MgGa2 on Ge(110) was studied in ML-r2SCAN with HSE06 band edges (remark: this method failed a lab check), where its Schottky barrier Φn equals 0.60 eV.